These notes report only estimates from a machine-learned model of what the named methods would give, not calculations or measurements. Some random noise has been added.

ML-estimated r2SCAN predicts the work of separation after relaxation for the Pt(001)/SiO2(101) (α-cristobalite structure) interface after the addition of 12.2 N atoms per square nanometre (remark: not checked against measurements) to be about 0.1 J/m².
For the Sb(0001)/Si-ended FeSi-type CoSi(111) interface after the addition of S impurities at 7.5e14 cm⁻² (remark: this method has passed no lab check, and failed one on pairs that react), the interfacial work of separation (both surfaces relaxed, impurity retained by the one that binds it more strongly) expected from ML-estimated r2SCAN+rVV10 is 0.4 J/m².
As for the Co(0001)/TiO2-ended SrTiO3(001) (cubic perovskite structure) stack with C at 1/2 monolayer coverage between the layers (remark: this method failed a lab check: a work of adhesion's change between two substrates), the film-substrate work of separation (including relaxation, with the impurity remaining on the surface where it is more stable) with ML-estimated r2SCAN+rVV10 comes out at 0.80 J/m2.
System: CoAl(110)/Mo-ended A15-type Mo3Si(001) with 1.3e15 O atoms per square centimetre between film and substrate (remark: not checked against measurements); functional: ML-estimated r2SCAN; relaxed adhesion energy (work per area to split the interface, minimized over which surface keeps the impurity): about 1.5 J/m2.
Modelling a film of Sn(100) on Mo-ended SrMoO3(001) (cubic perovskite structure) with B at 2.1 atoms per nm² at the interface (remark: not checked against measurements) with ML-estimated r2SCAN, one finds that the work of separation after relaxation is about 1.0 J/m².
The short answer is that the ML-estimated r2SCAN work of adhesion (energy per area to part the interface into relaxed surfaces, leaving the impurity where the energy is lower) for the Pd(111)/cubic perovskite-type KTaO3(110) interface with 5.9e14 Ti atoms per square centimetre (remark: not checked against measurements) is 1.4 J/m2.
Here the work of separation (relaxed, with the impurity staying on whichever surface gives the lower energy) for a film of Rh(001) on rhombohedral perovskite-type LaAlO3(10-10) with an amount of Si equivalent to 1/4 ML at the interface (remark: not checked against measurements) is given by ML-estimated r2SCAN as 1.20 J/m2.
Note on the AgMg(110)/GaN(10-10) (wurtzite structure) junction incorporating O at 12.2 atoms per nm² (remark: this method failed its lab check): relaxed work of separation with ML-estimated r2SCAN+rVV10 is about 0.80 J/m2.
With exchange and correlation described by ML-estimated r2SCAN, the relaxed work of separation (cost per unit area of detaching the film, with the impurity on the more favourable face) for the Sn(100)/Ni2B(101) (CuAl2 structure) boundary decorated with 11.3 Cl atoms per square nanometre (remark: not checked against measurements) is 0.6 J/m2.
ML-estimated r2SCAN+rVV10 work of separation (relaxed separated slabs minus the joined interface, per unit area, with the impurity on its preferred side) for RuO2(100) (rutile structure) coated with CuPd(110), with H at an areal density of 11.3 nm^-2 at the boundary (remark: this method has passed no lab check, and failed one on pairs that react): 1.49 J/m².
For the interface between Sn(100) and Ti-ended Ti5Si3(0001) (Mn5Si3 structure) containing S at 0.81 monolayer coverage (remark: not checked against measurements), the relaxed work of separation (cost per unit area of detaching the film, with the impurity on the more favourable face) expected from ML-estimated r2SCAN is 0.1 J/m2.
